Estimates, from a fitted model

Columns: ML-estimated modulus of compression [GPa]; ML-estimated total thermal conductivity [W/mK]
ZnAl₂C₄N₄, 44 4.84
V3N5, 190 15.3
Bi-Zn compound BiZn₂, 47 11.6
MnAgS₄ (manganese silver sulfide), 52 1.25
Sm₄Ho₆Ti₆O₂₇ (samarium holmium titanium oxide), 160 1.75
V-Ga-Cu-Ni compound VGaCuNi, 160 14.6
VAgSb₂ (vanadium silver antimonide), 73 7.4
fluorine, 4.0 2.33
NaTi₂S (sodium titanium sulfide), 80 7.6
NaAg₃(ScO₃)₂, 110 4.77
K₅Zr₂F₁₃ (potassium zirconium fluoride), 30 1.46
Er-Fe-Mo compound ErFe₁₀Mo₂, 170 9.3
chromium trihydride, 66 16.6
Ga₀.₉₂Lu₀.₀₈AgSe₂ (gallium lutetium silver selenide), 52 0.69
FeCoAs (iron cobalt arsenide), 140 4.59
TaNbFe₂O₈ (tantalum niobium iron oxide), 200 3.50